Machine-learning estimates, not calculations

crystal	space group	system	functional	binding energy for Ba_Hf(0) + P_Hf(+1) → Ba_Hf–P_Hf(+1) [eV]
HfO2	Pca21	phosphorus substituting for hafnium beside substitutional barium on the hafnium sublattice	surrogate HSE06	1.5